Rough figures, taken from calculations and perturbed at random

cubic Y2O3 in Ia-3, F on O's site next to interstitial O / approximate HSE06 (remark: F_O–O_i(-1) has rearranged away from the named sites; F_O–O_i(-2) has rearranged away from the named sites; at or just beyond a band edge in HSE06) / transition level above valence band (-1/-2): 5.35 eV
4H-SiC in P63mc, As on Si's site next to interstitial C / approximate HSE06 / transition level above valence band (0/-1): 2.57 eV
monoclinic hafnium oxide, F at an interstitial site next to Ti replacing Hf / approximate HSE06 (remark: Ti_Hf–F_i can rearrange into a lower defect; F_i can rearrange into a lower defect) / binding energy (positive if they attract) (Ti_Hf(-2) + F_i(-1) → Ti_Hf–F_i(-3)): -0.49 eV
monoclinic ZrO2 in P21/c, C on O's site next to Ca on Zr's site / approximate HSE06 (remark: C_O(+6) may not be converged) / binding energy (positive if they attract) (C_O(+6) + Ca_Zr(-2) → C_O–Ca_Zr(+4)): 3.14 eV
C in Fd-3m, S on C's site next to S on C's site / approximate HSE06 / transition level above valence band (+1/0): 3.54 eV
rhombohedral LaAlO3 in R-3c, F on O's site next to a vacancy of O / approximate HSE06 / binding energy (positive if they attract) (F_O(+1) + v_O(0) → F_O–v_O(+1)): 0.33 eV
diamond cubic silicon, N at an interstitial site next to a substitutional Sb atom / approximate HSE06 / binding energy (positive if they attract) (Sb_Si(+1) + N_i(-1) → Sb_Si–N_i(0)): 0.33 eV
wurtzite gallium nitride, vacancy on the Ga sublattice next to Be replacing Ga / approximate HSE06 (remark: Be_Ga–v_Ga(0) can rearrange into a lower defect; Be_Ga–v_Ga can rearrange into a lower defect) / binding energy (positive if they attract) (Be_Ga(-1) + v_Ga(+1) → Be_Ga–v_Ga(0)): 0.84 eV